Approximate values from a learned model for known or invented materials (not calculations)

Rb2MoO2F4 (space group Cm); ML-DFT (r2SCAN); ε_elec from r2SCAN: 2.41
Cr2ZnSe4 (space group Pccn, No. 56); ML-DFT (r2SCAN); ε_elec from r2SCAN: 9.8